Machine-learning estimates, not calculations

La₂O₂Te(101) (I4/mmm)/Sm₂O₂Te(101) (I4/mmm) interface / ML-r²SCAN+rVV10 / work of separation W_sep 1.75 J/m2
TiSe₂(0001) (P-3m1)/PdCoO₂(01-12) (R-3m) interface / ML-r²SCAN+rVV10 / work of separation W_sep 0.73 J/m2
Cu₂GeTe₃(010) (Imm2)/VFeSb(100) (F-43m) interface / ML-r²SCAN+rVV10 (remark: this method failed a lab check: work of separation) / work of separation W_sep 1.33 J/m2
R-3c Al2O3(0001) on P63mc CuI(10-10) / ML-r²SCAN+rVV10 / work of separation W_sep 0.61 J/m2
Nb₃Al₂C(100) (P4₁32)/ZrH₂(112) (I4/mmm) interface / ML-r²SCAN+rVV10 / work of separation W_sep 3 J/m2
ZrN(100) (Fm-3m)/Co₂B(101) (I4/mcm) interface / ML-r²SCAN+rVV10 / work of separation W_sep 3.25 J/m2
RhSi(111) (P2₁3)/ZnO(0001)A (P6₃mc) interface / ML-r²SCAN+rVV10 (remark: this method failed a lab check: work of separation) / work of separation W_sep 3.46 J/m2
Pd(111) (Fm-3m)/Ni₃Si(100) (Pm-3m) interface / ML-r²SCAN+rVV10 / work of separation W_sep 4.76 J/m2
CsCuO(110) (Cmcm)/RuSb₂(010) (Pnnm) interface / ML-r²SCAN+rVV10 / work of separation W_sep 0.5 J/m2
Pnnm CrB4(101) on I41md TaP(001) / ML-r²SCAN+rVV10 / work of separation W_sep 5.26 J/m2
PtSi(011) (Pnma)/Au(100) (Fm-3m) interface / ML-r²SCAN+rVV10 / work of separation W_sep 2.47 J/m2
Ni₂Si(001) (Pnma)/MnSb(10-10) (P6₃/mmc) interface / ML-r²SCAN+rVV10 / work of separation W_sep 2.3 J/m2